Machine-learning estimates, not calculations

{"formula": "aluminum nitride (AlN)", "case": "Cr_i diffusion, q=+1", "xc": "ML-DFT-r2SCAN", "migration barrier [eV]": 2.14}